| Compound | Space group | Method | Energy of formation [eV/atom] |
|---|---|---|---|
| monoclinic GdBiH2C5I7 | Cc | ML-r2SCAN+rVV10 | -0.4 |
| tetragonal Sr2MnFe4O9 | I-4 | ML-r2SCAN+U | -2.1 |
| monoclinic Sc2Y3Zn2 | C2/m | ML-r²SCAN | -0.2 |
| tetragonal Ti7Al12Zn4Cr | I-42m | ML-r²SCAN | -0.4 |
| hexagonal Li11InBrN4 | P-6m2 | ML-r²SCAN | -0.6 |
| orthorhombic Hf2Ir3Al9 | Cmcm | ML-r²SCAN | -0.9 |
| hexagonal Ag4Zn3 | P6/mmm | ML-r²SCAN | 0.0 |
| tetragonal Ti2Rh5ZnB2 | P4/mbm | ML-r²SCAN | -0.8 |